Estimates, from a fitted model

ML-estimated forbidden gap [electron volts]
TaBa2N3, 2.27
GaAs0.63Sb0.37, 0.83
TeI0.8Br0.2, 1.09
Cs4CuSb2Cl3.48F8.52, 2.24
Nb2SrCo3S9, 0.58
FeRbPO4, 3.29
Sc3Tl3As8S24, 1.97
Mg3CdSe4 (F-43m), 3.29
SnCuNaSe3, 1.23
Ag0.16Cu1.84WSe4, 1.66
AgS0.9O0.1, 1.19
NaSmSnSe4, 1.81
Fe2GeH3BrO4 (P2_1/m), 2.75
BiHg2KCs4Cl12, 2.99
Fe2EuP3O12, 2.36
AgYCdS3 (Cmcm), 2.42
Sn0.96Ge0.04Se, 0.85
HgBa2Se3, 1.97
MnBaN3, 0.94
VNaSe2, 0.77
Li5SnSb3, 0.47
LuAs0.95P0.05O4, 5.78
CsI0.92N0.08O3, 3.92
BiLiSe2, 0.21